# Values estimated by a neural network for possibly hypothetical materials (not simulated directly)

## caesium selenate (space group Pnma)
ML-r²SCAN+rVV10 results
estimated band gap: 4.9 eV

## Zn3BeO4 (space group Pmn2_1), Pd at the O position
ML-HSE results
remark: further charges may be stable
(1+/0) donor level above the valence band: 1.7 eV

## ordered FeSe0.5S1.5 (space group Pm)
ML-r²SCAN results
remark: without LO-TO splitting
highest-frequency Γ mode without LO–TO splitting: 429 cm^-1

## platinum, Sc in dilute solid solution
ML-r²SCAN results
heat of solution with respect to the pure elemental solute: -4.4 eV

## Na2ZrS3 (space group P2_1/m), Na vacancy defect, at the allowed chemical potentials that minimize its formation energy
ML-r²SCAN+rVV10 with HSE06 band edges results
remark: further charges may be stable
defect formation enthalpy with the Fermi energy at midgap: 0.4 eV

## bilayer TlSTe3
ML-r²SCAN+rVV10 results
remark: this method failed a lab check
W_sep: 0.37 J/m²

## double perovskite NaBa2IO6 (111)
ML-r²SCAN results
surface energy: 0.9 J/m²

## monocalcium silicate (space group P-1)
ML-r²SCAN results
static relative permittivity: 8